Estimates, from a fitted model

# ML-estimated band gap [eV]; ML-estimated high-frequency dielectric constant
ZnS0.96O0.04, 3.43, 5.1
SrZnGeS4, 3.44, 4.9
Cs2Hf2Hg3S8, 2.60, 5.2
SrCoI4O12, 3.06, 3.9
Ga4Ag0.4Cu1.6Te7, 1.09, 10
Zn0.7Cd0.3O, 2.67, 4.1
SnH5CI2.72Br0.28N2, 1.61, 4.0
KSc(CO3)2, 5.48, 2.7
Ga4C3, 1.57, 9
RbNi0.9Mn0.1Cl3 (P63/mmc), 3.21, 3.0
LuGaS3, 2.96, 5.4
Cr0.02Ag2Te4Mo0.98O12 (C2/c), 3.02, 4.8
Mo0.1W0.9Se2, 1.60, 13
Al0.16In1.84Te4Zn, 1.52, 8
BeCa2BN2Cl3, 5.26, 3.1
Ba2Ga0.2In1.8Se5, 2.20, 5.8
K3ZrAg3Te3S2, 1.44, 6.4
NaTlS2, 2.09, 5.7
BaMg3P2H2O10, 7.26, 2.7
Pt0.99Fe0.01Sb2, 0.14, 33
Cu1.74Ag0.26CdSrSe4, 1.19, 8
LaFe4CoN3O16, 2.11, 4.4
Cu8GeO6, 1.92, 6.1
B8Co0.03Cu0.97O16Tb2, 3.59, 2.9
ordered Mg0.2Hg0.8S, 1.30, 7.2
Rh3Cl2O10, 2.19, 5.1
AgYbP2O7, 3.62, 3.0
Sb1.1In0.9O3, 3.10, 4.4
Na4MnO4, 1.48, 3.2
Na0.9K0.1F, 10.74, 1.7
Co0.31Sr1.69ZnWO6, 2.70, 4.3
Zr0.2ScAgP1.8Se6, 1.50, 7.5